Output of a DFT surrogate for known or invented materials (not first-principles results):

Cd2In6Ge2AsP9 (C2) by ML-r²SCAN+rVV10 -> κL (avg., isotopically pure, 300 K, r2SCAN-BTE) 17.8 W/mK